Surrogate-model predictions

| crystal | method | remark | work of separation W_sep [J/m^2] |
|---|---|---|---|
| Ni(001) in contact with HfSi2(101) | ML-r²SCAN+rVV10 | this method has passed no lab check, and failed one on pairs that react | 4.45 |
| trigonal Ta2N(10-10)/orthorhombic Ru2Si(010) interface | ML-r²SCAN+rVV10 | - | 4.38 |
| orthorhombic ZnSiN2(010)/orthorhombic FeP2(010) interface | ML-r²SCAN+rVV10 | - | 2.42 |
| Mo(110) in contact with Nb-terminated Nb2AlC(0001) | ML-r²SCAN+rVV10 | this method has passed no lab check, and failed one on pairs that react | 5.39 |
| Ga(010) in contact with TaSi2(11−21) | ML-r²SCAN+rVV10 | this method has passed no lab check, and failed one on pairs that react | 2.2 |
| cubic Pd(100)/orthorhombic PtSi(101) interface | ML-r²SCAN+rVV10 | - | 3.65 |
| hexagonal NiSb(0001)/rhombohedral RbLaS2(0001) interface | ML-r²SCAN+rVV10 | this method failed a lab check: work of separation | 0.25 |
| cubic Ni3Si(111)/hexagonal SrAg5(0001) interface | ML-r²SCAN+rVV10 | - | 2.58 |
| P4/mmm MnIr(101) on P-3m1 La2O3(0001) | ML-r²SCAN+rVV10 | this method failed a lab check: work of separation | 1.46 |
| rhombohedral CdCN2(01-12)/tetragonal Sr2ZnN2(001) interface | ML-r²SCAN+rVV10 | - | 0.67 |
| Pnma TiB(101) on Im-3m Ta(100) | ML-r²SCAN+rVV10 | - | 4.78 |
| trigonal SrZn2P2(0001)/cubic SrS(100) interface | ML-r²SCAN+rVV10 | - | 0.61 |